According to ML-DFT-r2SCAN, amorphous Ca65Si35 oxide (remark: a learned potential made the glass) has a static dielectric constant ε_0 of 10.5.